Rough figures, taken from calculations and perturbed at random

4H-SiC, Al_Si substitutional defect directly beside a single B atom replacing Si | approximate HSE06 | binding energy associated with Al_Si(0) + B_Si(0) → Al_Si–B_Si(0): 0.91 eV
wurtzite GaN in P63mc, Li on Ga's site next to interstitial F | approximate HSE06 (remark: Li_Ga–F_i can rearrange into a lower defect; F_i can rearrange into a lower defect) | binding energy (Fermi level at the conduction band's bottom): -0.59 eV
HfZrO4 in Pc, Ga-on-Hf substitution with W substituting for Hf as its nearest neighbour, an ordered alloy | approximate HSE06 (remark: a level of Ga_Hf–W_Hf may be missing) | energy released by the reaction Ga_Hf(-1) + W_Hf(-1) → Ga_Hf–W_Hf(-2): -0.04 eV
alpha-Ge, nearest-neighbor pair of a N_Ge substitution and an In_Ge substitution | approximate HSE06 | binding energy evaluated at the conduction band's bottom: 0.3 eV
ZB GaAs, Cu on the Ga sublattice and a single Zn atom replacing Ga side by side | approximate HSE06 | binding energy for all-neutral constituents: 0.18 eV
litharge-type SnO, Ga_Sn-N_O pair | approximate HSE06 | fixed-charge binding energy (q = 0): 0.59 eV
alpha-quartz SiO2, nearest-neighbour pair of Na at an interstitial site and B at a site normally held by Si | approximate HSE06 | binding energy associated with B_Si(-1) + Na_i(+1) → B_Si–Na_i(0): 1.09 eV
anatase TiO2, complex of Al at a Ti site and Mg substituting for Ti | approximate HSE06 | binding energy (attraction positive) for Al_Ti(-1) + Mg_Ti(-2) → Al_Ti–Mg_Ti(-3): 0.09 eV
zircon-type ZrSiO4, substitutional La on the Zr site as a nearest neighbour of the N_O substitutional defect | approximate HSE06 | energy released by the reaction La_Zr(-1) + N_O(+1) → La_Zr–N_O(0): 0.48 eV
wurtzite ZnO, complex of Al at a Zn site and a Si_Zn substitution | approximate HSE06 | binding energy (positive if they attract) (Al_Zn(+1) + Si_Zn(+2) → Al_Zn–Si_Zn(+3)): -1.37 eV
alpha-Al2O3, Mg atom occupying an Al site next to interstitial H | approximate HSE06 | neutral complex dissociation energy: 5.93 eV
2H-WSe2 in P63/mmc, N atom occupying a Se site paired with a H interstitial | approximate HSE06 | binding energy with pair and constituents neutral: 2.74 eV